Estimated by a model fitted to DFT

Compound; Theory; Remark; Work of separation W_sep [J m-2]
Ag(111) [Fm-3m]/NaMgAs(001) [P4/nmm] stack; surrogate r²SCAN+rVV10; this method failed a lab check: work of separation; 0.64
LiPd(0001) [P-6m2]/YP(100) [Fm-3m] stack; surrogate r²SCAN+rVV10; -; 1.85
I-42d ZnSiAs2(100) on Pnma Sb2S3(100); surrogate r²SCAN+rVV10; -; 0.61
PtCoO2(0001) [R-3m]/Li2O(111) [Fm-3m] stack; surrogate r²SCAN+rVV10; this method failed a lab check: work of separation; 1.42
TaB2(10-11) [P6/mmm]/TiS3(001) [P21/m] stack; surrogate r²SCAN+rVV10; this method failed a lab check: work of separation; 0.85
R-3m PtCoO2(01-12) on Cmcm HfSi2(010); surrogate r²SCAN+rVV10; -; 3.36
FeAl6(001) [Cmcm]/Mo5Si3(110) [I4/mcm] stack; surrogate r²SCAN+rVV10; -; 3.65
Fm-3m Rh2P(100) on Pm-3n Cr3Si(100); surrogate r²SCAN+rVV10; -; 5.04
LuN(100) [Fm-3m]/CdS(10-10) [P63mc] stack; surrogate r²SCAN+rVV10; -; 0.83
B13C2(01-12) [R-3m]/CuGaS2(110) [I-42d] stack; surrogate r²SCAN+rVV10; this method failed a lab check: work of separation; 2.22
ThO2(111)–Mg(0001) interface; surrogate r²SCAN+rVV10; this method failed a lab check: a work of adhesion's change between two substrates; 0.54
Pd2Si(0001)–Sr(111) interface; surrogate r²SCAN+rVV10; this method has passed no lab check, and failed one on pairs that react; 2.06
Cs2SnCl6(100) [Fm-3m]/SnTe(100) [Fm-3m] stack; surrogate r²SCAN+rVV10; -; 0.17
AlGaAs2(100) [P-4m2] [zincblende (110)]/MgGeP2(001) [I-42d] stack; surrogate r²SCAN+rVV10; -; 1.6
Pt5Se4(001) [P21/c]/Hf(10-11) [P63/mmc] stack; surrogate r²SCAN+rVV10; -; 3.35
C2/c Y2GeO5(10-1) on F-43m Li2AgSb(100); surrogate r²SCAN+rVV10; -; 1.28
Sn2S3(101) [Pnma]/HfSe3(001) [P21/m] stack; surrogate r²SCAN+rVV10; -; 0.2
YSi(111) [Cmcm]/CdUO4(010) [Cmmm] stack; surrogate r²SCAN+rVV10; this method failed a lab check: work of separation; 1.86
SnF3(110) [Fm-3m]/KLaS2(10-14) [R-3m] stack; surrogate r²SCAN+rVV10; -; 0.49
Ir3Ge7(110) [Im-3m]/TiCoSb(110) [F-43m] stack; surrogate r²SCAN+rVV10; this method failed a lab check: work of separation; 3.01
P4/nmm AgLaOS(102) on P-4m2 InGaAs2(100) [zincblende (110)]; surrogate r²SCAN+rVV10; -; 0.78
Pd(111) [Fm-3m]/CaSnO3(0001) [R-3] stack; surrogate r²SCAN+rVV10; this method failed a lab check: work of separation; 0.83
YMg(110) [Pm-3m]/Gd2BiO2(103) [I4/mmm] stack; surrogate r²SCAN+rVV10; -; 1.98
BaAg5(10-10) [P6/mmm]/NaBr(100) [Fm-3m] stack; surrogate r²SCAN+rVV10; this method failed a lab check: work of separation; 0.4